Estimates, from a fitted model

For each compound: ML-estimated Young's modulus [GPa]; ML-estimated hardness [gigapascals]; ML-estimated thermal conductivity [W/(m K)]; ML-estimated volume per atom [Å³]; ML-estimated heat of formation [eV per atom]
AlC [Pm-3m], 278, 12.5, 26.2, 10.44, -0.07
Zr2SnSi, 174, 6.4, 22.8, 20.0, -0.85
Ti0.75Zr0.25C0.98, 429, 27.3, 34.3, 11.21, -0.97
TmLuNi4, 156, 6.3, 16.7, 14.92, -0.51
Li4Ca4Si3, 61, 2.77, 2.30, 22.4, -0.46
Ho2Er2Lu2Si6O21, 179, 9.3, 3.91, 12.72, -3.55
Ga0.61Co0.651Ni0.46Te0.279, 128, 5.3, 11.6, 14.15, -0.29
Cr0.94Fe0.06Ge, 189, 6.0, 2.49, 13.85, -0.10
S0.37Sb0.63, 47.5, 1.16, 1.25, 26.2, -0.20
Li9N0.76S3.24, 85, 2.78, 3.10, 13.34, -1.22
Ge(VF6)F, 51, 4.28, 3.03, 12.93, -2.86
TaO0.0094C0.9306, 503, 16.4, 55, 11.01, -0.75
Ti0.75Zr0.25O0.94, 268, 11.7, 5.0, 11.18, -2.84
Ca3Mo2O9 [R-3c], 93, 4.19, 2.58, 13.76, -2.74
Ti2CSe, 264, 7.0, 21.2, 13.44, -1.21
Ni0.8S0.2, 166, 2.86, 8.8, 11.56, -0.18
Ta0.54Fe0.3Pd0.0032Pt0.1568, 282, 13.8, 5.4, 15.21, -0.31
Y3Cu2Ge3B2Ir4, 186, 8.6, 6.8, 15.61, -0.74
Ce0.54Nd0.46O1.8, 196, 7.7, 5.6, 14.33, -3.78
Mn0.99Co0.01, 184, 5.9, 5.9, 12.32, -0.07
Pd1.81Mn0.19Ge, 105, 3.62, 10.2, 14.96, -0.53
Al0.8Co6.32W0.8448F0.0352, 262, 4.88, 20.0, 11.57, -0.10
Si4Co, 222, 10.0, 23.1, 13.98, -0.22
LiYSi2O6, 143, 7.9, 4.06, 11.76, -3.33
Fe0.9Ni0.1, 182, 2.67, 54, 11.92, -0.01
Ge2Lu2Mg, 142, 5.8, 17.0, 21.1, -0.78
Nb0.07H0.93C, 16.2, 1.99, 4.12, 9.98, 0.03
Al2Ge0.1Si0.9O5, 256, 11.2, 8.0, 10.18, -3.33
CTi0.74W0.26, 512, 34.5, 28.2, 10.27, -0.82
In0.9Al0.1N [P6_3mc], 155, 8.4, 25.9, 14.90, -0.22
ordered MnCdSe0.5S1.5, 45.3, 1.49, 2.64, 23.9, -0.84
LiTeH12S4 [P-1], 12.9, 0.89, 1.60, 14.83, -0.23